Estimates from a network trained on simulations for possibly hypothetical materials

Compound; Theory; Energy per unit area to separate the interface into unrelaxed slabs [J m-2]
GaTe monolayer supported on Re(10-10); ML-r2SCAN+rVV10; 1.98
PtTe2 monolayer supported on IrTe2; ML-r2SCAN+rVV10; 0.53
SnO monolayer supported on CoSi2(110); ML-r2SCAN+rVV10; 1.43
monolayer SnO on CoSi2(111); ML-r2SCAN+rVV10; 1.21
WSi2N4 monolayer supported on AuIn2(111); ML-r2SCAN+rVV10; 0.30
α-In2Se3 monolayer (tetrahedral In down) supported on ZrC(100); ML-r2SCAN+rVV10; 0.42
monolayer phosphorene on Ni(100); ML-r2SCAN+rVV10; 4.22
monolayer Sb2Te3 on Mo(110); ML-r2SCAN+rVV10; 2.92
monolayer arsenene on Ti(11-20); ML-r2SCAN+rVV10; 6.25
α-In2Se3 monolayer (octahedral In down) supported on VN(100); ML-r2SCAN+rVV10; 0.75
monolayer HfSe2 on Ti2CCl2; ML-r2SCAN+rVV10; 0.24
monolayer GaTe on Tl(0001); ML-r2SCAN+rVV10; 0.37
PtSe2 monolayer supported on ZrN(100); ML-r2SCAN+rVV10; 1.64
PbI2 monolayer supported on Zn(10-10); ML-r2SCAN+rVV10; 0.25
α-In2Se3 monolayer (octahedral In down) supported on WSi2(110); ML-r2SCAN+rVV10; 1.44
HfSe2 monolayer supported on Au(111); ML-r2SCAN+rVV10; 0.58
MoSSe monolayer (S side down) supported on PdBi2; ML-r2SCAN+rVV10; 0.40
PdSe2 monolayer supported on graphite; ML-r2SCAN+rVV10; 0.33
SnS2 monolayer supported on NbC(100); ML-r2SCAN+rVV10; 1.09
ZrNCl monolayer supported on Cd(0001); ML-r2SCAN+rVV10; 0.36
HfSe2 monolayer supported on In(001); ML-r2SCAN+rVV10; 0.43
SnS2 monolayer supported on Ca2N; ML-r2SCAN+rVV10; 2.87
monolayer GeSe on Pd(110); ML-r2SCAN+rVV10; 3.49
monolayer InSe on Pb(110); ML-r2SCAN+rVV10; 0.35